A fitted model's guesses for real and hypothetical materials (not calculations)

We ran ML-r2SCAN+rVV10 on BaCl₂(001)/LiZnN(110) (remark: this method failed a lab check) and found that its separation work is 0.62 J m⁻².

When RbHgF₃(100)/TiAlN₂(001) [rock salt (100)] is calculated with ML-r2SCAN+rVV10 (remark: this method failed a lab check), the separation work is 3.72 J m⁻².

When Pd₂Si(112̄1)/BaMgF₄(010), lattice match 2 is calculated with ML-r2SCAN+rVV10 (remark: this method failed a lab check), the separation work is 0.41 J m⁻².

When Im-3m Mo(110) on Fm-3m NiSi2(111) is calculated with ML-r2SCAN+rVV10 (remark: this method failed a lab check), the separation work is 3.74 J m⁻².

When Li(100)/Ca₄P₂O(001) is calculated with ML-r2SCAN+rVV10 (remark: this method failed a lab check), the separation work is 0.71 J m⁻².

When InSb(111)A/Mg₂PN₃(100) is calculated with ML-r2SCAN+rVV10 (remark: this method failed a lab check), the separation work is 0.73 J m⁻².

When Fm-3m Al(110) on Fm-3m Ac(100) is calculated with ML-r2SCAN+rVV10 (remark: this method failed a lab check), the separation work is 1.81 J m⁻².

We ran ML-r2SCAN+rVV10 on MgSe₂(100)/ZrSiO₄(110) (remark: this method failed a lab check) and found that its separation work is 0.64 J m⁻².